| compound | symmetry | case | theory | remark | result |
|---|---|---|---|---|---|
| AlYSe3 | #40 | - | ML-r²SCAN+rVV10 | - | E_f -1.57 eV atom⁻¹ |
| FeCu2GeS4 | #31 | (010) surface | ML-r²SCAN+rVV10 | - | γ_surf 0.41 J/m^2 |
| Sc5LuNa2Te10 | #6 | - | ML-hybrid DFT (HSE06) | - | E_f -1.41 eV atom⁻¹ |
| ErAs/InGaP2(110) | - | - | ML-DFT (r2SCAN) | - | specific interface energy γ_i 0.38 J/m^2 |
| Rh2Mg3H12 | #12 | - | ML-DFT (r2SCAN) | - | ε_s 11.9 |
| SnSr3Te4 | #123 | - | ML-r²SCAN+rVV10 | - | estimated band gap 1.04 eV |
| IrV2N | #160 | - | ML-DFT (r2SCAN) | - | bulk modulus B_0 303 GPa |
| Ga5Os2As | #35 | (011) surface | ML-DFT (r2SCAN) | - | E_vac − E_VBM 4.65 eV |
| Rb2Sr6NiAs4Pt3 | #6 | - | ML-hybrid DFT (HSE06) | - | estimated band gap 0.00 eV |
| Sr2HfTi4C4 | P63/mmc | - | ML-DFT (r2SCAN) | - | room-temperature resistivity 32.3 μΩ·cm |
| ZnRh9Co2 | #123 | - | ML-DFT (r2SCAN) | - | average linear thermal expansivity at T = 300 K 10.3 ×10⁻⁶ K⁻¹ |
| amorphous Se18S82 | - | - | ML-r²SCAN with HSE06's shift | a learned potential made the glass; this method failed a lab check | estimated Tauc-plot optical bandgap 2.26 eV |
| Ga3Au2Sc3 | #63 | - | ML-DFT (r2SCAN) | - | Drude plasma frequency 3.15 eV |
| La4Sc4PS10Br | P1 | - | ML-DFT (r2SCAN) | - | modulus of elasticity in shear 34.1 GPa |
| In on AlSb(110) | - | - | ML-DFT (r2SCAN) | - | specific interface energy γ_i 0.30 J/m^2 |
| Ni(111)/MgO(001) (rock salt structure) | - | - | ML-r²SCAN+rVV10 with HSE06 band edges | - | Φ_Bn 3.54 eV |
| largely disordered NbOs on amorphous HfO2 with 7 O/nm² between them | - | - | ML-DFT (r2SCAN) | a learned potential made the glass; this method failed a lab check | EWF 4.51 eV |
| amorphous Al0.8Hf0.2O1.5 on GaN | - | - | ML-r²SCAN with hybrid band edges | a learned potential made the glass; this method failed a lab check | conduction-band offset ΔE_c (Al0.8Hf0.2O1.5 relative to GaN) 2.44 eV |
| CsKMnBr4 | P21/m | - | ML-r²SCAN+U+rVV10 | - | hole effective mass 2.05 m_0 |
| film of NbRh3(100) [Pm-3m] on CoCr2O4(100) [Fd-3m] | - | - | ML-r²SCAN+rVV10 | this method failed a lab check | separation work 3.26 J/m^2 |
| C(0001) [P6_3/mmc] on top of ZnGeP2(110) [I-42d] | - | - | ML-r²SCAN+rVV10 with HSE06 band edges | this method failed a lab check | Φ_Bn 0.92 eV |
| SCu5 | #191 | (11-20) surface | ML-DFT (r2SCAN) | - | electron work function 4.72 eV |
| potassium in nickel at 650 K | - | - | ML-DFT (r2SCAN) | - | free energy change per solute atom on segregation from the bulk to grain boundaries -2.00 eV |
| KGaS2 | C2/c | - | ML-r²SCAN+rVV10 | - | estimated band gap 3.39 eV |
| Be15TeS14 | P63/mmc | - | ML-DFT (r2SCAN) | - | estimated band gap 2.04 eV |
| MgCu2Se2 | #166 | (0001) surface | ML-DFT (r2SCAN) | - | γ_surf 0.33 J/m^2 |
| junction between β-Ga1.75In0.25O3 and β-Al0.25In0.25Ga1.5O3, pseudomorphic on β-AlIn0.5Ga0.5O3(001) | - | - | an ML model of a dielectric-dependent hybrid + spin-orbit coupling | this method failed a lab check | conduction-band edge of β-Al0.25In0.25Ga1.5O3 above that of β-In0.25Ga1.75O3 0.16 eV |
| PuAlO4 | #60 | - | ML-r²SCANh | - | ε_s 19.7 |
| TlCuPaTe3 | Cmcm | - | ML-hybrid DFT (HSE06) | - | estimated band gap 1.72 eV |
| a-TaO1.82N0.45/Ga2AsP heterojunction | - | - | ML-r²SCAN with hybrid band edges | a learned potential made the glass; this method failed a lab check | conduction-band offset ΔE_c (Ta1O1.82N0.45 relative to Ga2AsP) 0.43 eV |
| BeSe(110) [F-43m]/CaMg2Sb2(0001) [P-3m1] junction | - | - | ML-r²SCAN+rVV10 with HSE06 band edges | - | valence-band edge of BeSe above that of CaMg2Sb2 -2.14 eV |
| glassy H12N13Si75 (mass density 2.211 g cm⁻³) | - | - | ML-r²SCAN+rVV10 | a learned potential made the glass | energy of formation ΔE_f 0.01 eV atom⁻¹ |